P6222 NbGe2(10-10) on P-3m1 TiSe2(0001)
functional: ML-r2SCAN+rVV10
V_CPD: -1.8 eV

Fm-3m LaBi(100) on Pmmn Cu3Al(001), fit 2
functional: ML-r2SCAN+rVV10
V_CPD: -0.9 eV

LaCuO3 (11-20) (R-3c) on top of cobalt monosilicide (110) (P213)
functional: ML-r2SCAN+rVV10
V_CPD: 0.9 eV

silicon ditelluride (0001) (P-3m1) on top of niobium monoxide (100) (Pm-3m)
functional: ML-r2SCAN+rVV10
V_CPD: 1.7 eV

Fm-3m Co2FeGa(111) on P6/mmm NbAu2(10-10)
functional: ML-r2SCAN+rVV10
V_CPD: -0.1 eV

lithium (100) (Im-3m) on top of nickel antimonide (10-10) (P63/mmc)
functional: ML-r2SCAN+rVV10
V_CPD: -1.7 eV

cobalt monogermanide (001) (C2/m) on top of Nb5Se4 (110) (I4/m)
functional: ML-r2SCAN+rVV10
V_CPD: 0.4 eV

Ni3Sn4 (20-1) (C2/m) on top of AuSn (10-10) (P63/mmc)
functional: ML-r2SCAN+rVV10
V_CPD: 0.1 eV

titanium trialuminide (112) (I4/mmm) on top of radium (100) (Im-3m), lattice match 3
functional: ML-r2SCAN+rVV10
V_CPD: 1.9 eV

dinickel silicide (001) (Pnma) on top of iron palladium (100) (P4/mmm), lattice match 4
functional: ML-r2SCAN+rVV10
V_CPD: 0.6 eV

dimolybdenum boride (001) (I4/mcm) on top of YRh2 (110) (Fd-3m)
functional: ML-r2SCAN+rVV10
V_CPD: 0.7 eV

ruthenium dioxide (100) (P42/mnm) on top of tantalum diboride (10-11) (P6/mmm)
functional: ML-r2SCAN+rVV10
V_CPD: 1.2 eV